## MgHfY4Si3N12 (space group C2/m, #12)
ML-hybrid DFT (HSE06) results
estimated band gap with SOC: 2.63 eV

## Cu6PdPt2Br18 (space group C2/m)
ML-r2SCAN+rVV10 shifted to the HSE06 gap results
direct absorption onset at α = 1 μm⁻¹: 1.43 eV

## ZnMg5O6 (space group C2/m, #12), point defect N_{O}, in the growth that favours it most
ML-r2SCAN with HSE06 band edges results
remark: further charges may be stable
E_f(q = -1, E_F = E_VBM): 5.72 eV

## Th3Mg2Sb (space group R-3m, #166)
ML-DFT (r2SCAN) results
V/N: 29.0 Å3/atom